Calculated results with some random noise added

{"compound": "diamond cubic Si", "system": "nearest-neighbor pair of interstitial C and substitutional As on the Si sublattice", "method": "approximate HSE06", "energy gain upon As_Si(+1) + C_i(-1) + e⁻ → As_Si–C_i(-1) [eV]": 1.09}
{"compound": "sapphire (Al2O3)", "system": "first-neighbour pair formed by La substituting for Al and Zr on the Al sublattice", "method": "approximate HSE06", "binding energy (positive if they attract) (La_Al(+2) + Zr_Al(+1) → La_Al–Zr_Al(+3)) [eV]": -0.44}
{"compound": "HfO2", "space_group": "Pca21", "system": "Ta on Hf's site", "method": "approximate HSE06", "remark": "some electrons of Ta_Hf(-3) may be the host's own", "transition level for -1/-3 relative to the VBM [eV]": 5.42}
{"compound": "hexagonal La2O3", "system": "nearest-neighbour pair of Hf occupying one La site and a single Zr atom replacing La", "method": "approximate HSE06", "remark": "a level of Hf_La–Zr_La(-1) may be missing", "transition level above valence band (0/-1) [eV]": 5.29}
{"compound": "4H-SiC", "space_group": "P63mc", "system": "S on the C sublattice as a nearest neighbour of S at a site normally held by C", "method": "approximate HSE06", "neutral complex dissociation energy [eV]": 0.22}
{"compound": "HfZrO4", "space_group": "Pc", "system": "La on the Hf site next to Mg at a Hf site, an ordered alloy", "method": "approximate HSE06", "remark": "the host may rearrange around La_Hf–Mg_Hf(+2); the host may rearrange around La_Hf–Mg_Hf(+1)", "ε(+2/+1) measured down from the conduction band edge [eV]": 5.14}
{"compound": "wurtzite GaN", "system": "B_Ga substitution paired with Li replacing a Ga atom", "method": "approximate HSE06", "transition level above valence band (-1/-2) [eV]": 1.16}
{"compound": "ZrO2", "space_group": "P21/c", "system": "+2 state of the Mn interstitial, monoclinic, unpaired electrons: 3", "method": "approximate HSE06", "remark": "If the spin changes on the way, to 5 unpaired electrons, the barrier in r2SCAN could be as low as 2.84 eV; If the spin changes on the way, to 5 unpaired electrons, the barrier in HSE06 could be as low as 2.46 eV", "hopping barrier for long-range diffusion (along [1 0 1]) [eV]": 3.27}